Machine-learning estimates, not calculations

ML-estimated r²SCAN+rVV10 predicts that Sr(111)/Si-terminated V3Si(111) (remark: this method has passed no lab check, and failed one on pairs that react) has an interface separation energy of 1.69 J m-2. ML-estimated r²SCAN+rVV10 predicts that a cubic ZrRu(100)/cubic K3AuO(100) stack (remark: this method failed a lab check: work of separation) has a work of separation per unit area of 1.13 J m-2. ML-estimated r²SCAN+rVV10 predicts that I-42d CuInSe2(110) on P63/mmc CaIn2P2(10-10) has a work of separation per unit area of 0.49 J m-2. ML-estimated r²SCAN+rVV10 gives R-3m CuGaO2(01-12) on P4/nmm ThOTe(001) a work of separation per unit area of 0.41 J m-2. ML-estimated r²SCAN+rVV10 gives a cubic LaSn3(100)/tetragonal CaHCl(001) stack (remark: this method failed a lab check: work of separation) a work of separation per unit area of 0.31 J m-2. ML-estimated r²SCAN+rVV10 predicts that a hexagonal BN(0001)/cubic UO3(110) stack has a work of separation per unit area of 0.29 J m-2. ML-estimated r²SCAN+rVV10 gives a monoclinic TiO(201)/cubic LaH2(110) stack a work of separation per unit area of 1.57 J m-2. ML-estimated r²SCAN+rVV10 gives an orthorhombic ScGe(010)/hexagonal NdGa2(10-11) stack a work of separation per unit area of 1.87 J m-2. ML-estimated r²SCAN+rVV10 gives a tetragonal Hf3Te2(001)/cubic TaN(100) stack a work of separation per unit area of 0.83 J m-2. ML-estimated r²SCAN+rVV10 predicts that P6/mmm TaB2(10-12) on P-4m2 InGaSb2(112) [zincblende (110)] (remark: this method failed a lab check: work of separation) has a work of separation per unit area of 2.11 J m-2. ML-estimated r²SCAN+rVV10 gives Pm-3m BaNbO3(110) on Pm-3m LuMg(110) a work of separation per unit area of 2.05 J m-2. ML-estimated r²SCAN+rVV10 gives P63/mmc AuSn(10-11) on P4/mmm BaNb7O9(001) a work of separation per unit area of 1.04 J m-2.